Machine-learning estimates, not calculations

According to estimated r2SCAN+rVV10, the Cd(0001)–S-terminated Ti2SC(0001) interface (remark: this method has passed no lab check, and failed one on pairs that react) has an interface separation energy of 1.22 J m⁻².

At the estimated r2SCAN+rVV10 level, Ba2ZrO4(001) covered by B13C2(0001) (remark: this method failed a lab check: work of separation) shows a work of separation per unit area of 1.09 J m⁻².

According to estimated r2SCAN+rVV10, LaOBr(001) covered by BaSe(100) has a work of separation per unit area of 0.24 J m⁻².

According to estimated r2SCAN+rVV10, Cu2CdGeSe4(103) covered by Pd3Sn(110) (remark: this method failed a lab check: work of separation) has a work of separation per unit area of 1.53 J m⁻².

At the estimated r2SCAN+rVV10 level, Mg2NF(001) covered by Mo(100) (remark: this method failed a lab check: work of separation) shows a work of separation per unit area of 1.77 J m⁻².

At the estimated r2SCAN+rVV10 level, Sc2C(10-10) covered by Mo(110) shows a work of separation per unit area of 2.89 J m⁻².

According to estimated r2SCAN+rVV10, RbAgO(101) covered by Pt(111) (remark: this method failed a lab check: work of separation) has a work of separation per unit area of 1.11 J m⁻².

According to estimated r2SCAN+rVV10, YB6(110) covered by YGe(111) has a work of separation per unit area of 2.33 J m⁻².

At the estimated r2SCAN+rVV10 level, Pm-3m LaAlO3(110) on Fm-3m KF(100) shows a work of separation per unit area of 0.51 J m⁻².

At the estimated r2SCAN+rVV10 level, BaSnO3(100) covered by Ni(111) (remark: this method failed a lab check: work of separation) shows a work of separation per unit area of 1.88 J m⁻².

At the estimated r2SCAN+rVV10 level, Pnma Ba3GeO(010) on I41/a BaWO4(112) shows a work of separation per unit area of 0.93 J m⁻².

At the estimated r2SCAN+rVV10 level, CaO(100) covered by Lu(10-10) (remark: this method failed a lab check: work of separation) shows a work of separation per unit area of 1.47 J m⁻².

According to estimated r2SCAN+rVV10, rhombohedral Ga2O3(0001) covered by Ba3V2O8(0001) has a work of separation per unit area of 1.39 J m⁻².

At the estimated r2SCAN+rVV10 level, InGaO3(11-20) covered by PdSe2(001) shows a work of separation per unit area of 0.58 J m⁻².

At the estimated r2SCAN+rVV10 level, the CoAl(110)–CaF2(111) interface (remark: this method failed a lab check: a work of adhesion's change between two substrates) shows an interface separation energy of 0.38 J m⁻².

At the estimated r2SCAN+rVV10 level, the In(101)–YVO4(100) interface (remark: this method failed a lab check: a work of adhesion's change between two substrates) shows an interface separation energy of 0.48 J m⁻².

According to estimated r2SCAN+rVV10, TaSe3(10-1) covered by Zr5Te6(10-10) has a work of separation per unit area of 0.37 J m⁻².

According to estimated r2SCAN+rVV10, La2O2Se(0001) covered by Pt2Si(101) (remark: this method failed a lab check: work of separation) has a work of separation per unit area of 1.53 J m⁻².

At the estimated r2SCAN+rVV10 level, trigonal La2O3(01-11) covered by hexagonal Co(0001) (remark: this method failed a lab check: work of separation) shows a work of separation per unit area of 1.32 J m⁻².

At the estimated r2SCAN+rVV10 level, CaSO4(010) covered by Mo3Si(100) (remark: this method failed a lab check: work of separation) shows a work of separation per unit area of 0.68 J m⁻².

At the estimated r2SCAN+rVV10 level, I-42m V3S(101) on Cmc21 Ge2ON2(010) (remark: this method failed a lab check: work of separation) shows a work of separation per unit area of 3.5 J m⁻².

According to estimated r2SCAN+rVV10, R-3c Ga2O3(10-11) on Cmcm CaSO4(010) has a work of separation per unit area of 0.56 J m⁻².

At the estimated r2SCAN+rVV10 level, Mg2Sn(110) covered by Ti3AlC(110) (remark: this method failed a lab check: work of separation) shows a work of separation per unit area of 2.34 J m⁻².

At the estimated r2SCAN+rVV10 level, FePt(100) covered by β-W(100) shows a work of separation per unit area of 5.56 J m⁻².